Cd2SeTe(110) contacted by YGa by ML-r²SCAN -> interface energy -0.98 J/m²
VRh3 on 4H-SiC(000-1) by ML-r²SCAN -> interface energy 0.56 J/m²
AlP(110) contacted by Co by ML-r²SCAN -> interface energy 1.75 J/m²
3C-SiC(110) contacted by PdSb2 by ML-r²SCAN -> interface energy 2.27 J/m²
AlP(001) contacted by YPd3 by ML-r²SCAN -> interface energy 0.43 J/m²
BeTe(110) contacted by HfRh3 by ML-r²SCAN -> interface energy 0.50 J/m²
CdS(000-1) contacted by Pt by ML-r²SCAN -> interface energy 0.73 J/m²
AlGaN2(0001) contacted by LaSi2 by ML-r²SCAN -> interface energy 0.73 J/m²
CdZnTe2(001) contacted by ScPt3 by ML-r²SCAN -> interface energy 0.76 J/m²
TiAl2 on Si(001), with segregated P by ML-r²SCAN -> interface energy 0.88 J/m²
Sc on 6H-SiC(000-1) by ML-r²SCAN -> interface energy -1.02 J/m²
Si(111) contacted by V2B3 by ML-r²SCAN -> interface energy 1.68 J/m²
GaN(000-1) contacted by ScSe by ML-r²SCAN -> interface energy -0.10 J/m²
GaN(10-10) contacted by YNi by ML-r²SCAN -> interface energy -0.36 J/m²
3C-SiC(110) contacted by ZrAs by ML-r²SCAN -> interface energy 2.43 J/m²
GaP(110) contacted by TaPd2 by ML-r²SCAN -> interface energy 0.73 J/m²
InAs(110) contacted by ScZn12 by ML-r²SCAN -> interface energy 0.62 J/m²
ZnS(001) contacted by WRh3 by ML-r²SCAN -> interface energy 1.46 J/m²
ZnSe(001) contacted by ScRh3 by ML-r²SCAN -> interface energy -0.03 J/m²
β-Ga2O3(100) contacted by TaSi2 by ML-r²SCAN -> interface energy 1.13 J/m²
ZnSe(110) contacted by Nb3Os by ML-r²SCAN -> interface energy 0.94 J/m²
Ta2B on diamond(110) by ML-r²SCAN -> interface energy 4.01 J/m²
Ga2AsP(110) contacted by Ni3Si by ML-r²SCAN -> interface energy 1.15 J/m²
InP(100) contacted by NbPt2 by ML-r²SCAN -> interface energy 0.76 J/m²
GaN(0001) contacted by ZrPt3 by ML-r²SCAN -> interface energy 1.36 J/m²
InAlP2(110) contacted by Lu3Si5 by ML-r²SCAN -> interface energy -0.06 J/m²
GaN(0001) contacted by Ni4B3 by ML-r²SCAN -> interface energy 1.76 J/m²
AuIn2 on H-terminated diamond(111) by ML-r²SCAN -> interface energy -0.38 J/m²
Ti3Pd5 on GaN(10-10) by ML-r²SCAN -> interface energy 0.45 J/m²
AlGaN2(0001) contacted by Pt7Cu by ML-r²SCAN -> interface energy 0.39 J/m²
Cd on ZnSe(001) by ML-r²SCAN -> interface energy 0.20 J/m²
Si(111) contacted by PdH, with interfacial Zn by ML-r²SCAN -> interface energy -0.74 J/m²